Machine-learning estimates for known or invented materials (not simulated directly)

When LiSr<sub>7</sub>Ge<sub>3</sub>H<sub>3</sub> (No. 57) is calculated with ML-r²SCAN, the cohesive energy is 3.0 eV/atom. We ran ML-r²SCAN on Hf<sub>6</sub>CAu<sub>2</sub> (No. 189) and found that its interband ε2 (2 eV) is 22. We ran ML-r²SCAN on BaHf2Ag2As2O12 (P21) and found that its gap slope with pressure is 10 meV/GPa. When Y<sub>3</sub>InTe (No. 12) is calculated with ML-r2SCAN+rVV10, the states at the Fermi level is 0.52 per eV per atom. We ran ML-r²SCAN on ZrTi<sub>2</sub>Al<sub>5</sub> (No. 139) and found that its elastic constant (C13) is 67 GPa. When Sc<sub>2</sub>SeS (No. 194) is calculated with ML-r²SCAN, the colour CIELAB (L*) is 77. When P42/mnm MoO2(100) on I4/mcm TlSe(110) is calculated with ML-r2SCAN+rVV10 with HSE06 band edges (remark: this method failed a lab check), the hole barrier is -0.1 eV. When Er(SeO3)F (P21/c) is calculated with ML-HSE, the reflectance below the gap is 0.08.